Compound & Space group & System & Functional & Remark & Result \\
\hline
Ta16Al8GaRu7 & P1, no. 1 & - & ML-DFT-r2SCAN & - & ΔE_f -0.40 eV per atom \\
Ta5Mo4Co & P4/mmm & - & ML-DFT-r2SCAN & without LO-TO splitting & highest optical phonon frequency at Γ 279 1/cm \\
amorphous GaN on monolayer MoS2 & - & - & ML-r²SCAN with hybrid band edges & a learned potential made the glass; this method failed a lab check & electron barrier height 0.62 eV \\
Ca2PdO4 & Pbam, no. 55 & palladium self-interstitial & ML-r²SCAN with HSE06 band edges & further charges may be stable & transition level ε(+/0) measured from the VBM 1.61 eV \\
a-Si28.9Al3.1Ca2.8O65.2 & - & - & ML-DFT-r2SCAN & a learned potential made the glass & ε_s 4.72 \\
PrMnGe & Pnma, no. 62 & - & ML-r²SCAN, quasi-harmonic to first order & - & direction-averaged linear expansion coefficient α_L(300 K) computed with the r2SCAN functional 12.5 ppm/K \\
Sr3AlSb3 & Cmce, no. 64 & carbon replacing antimony, in the growth environment that most promotes this defect & ML-r²SCAN+rVV10 with HSE06 band edges & further charges may be stable & formation energy ΔE_f with the Fermi level at the center of the bandgap 2.54 eV \\
Ti2Pt2Ga(103) slab & P4_2/mnm, no. 136 & - & an ML model of the study of adsorption in HSE06+D4 (starting from r²SCAN's structures) & - & ΔE_ads of O (HSE06-D4) -2.27 eV \\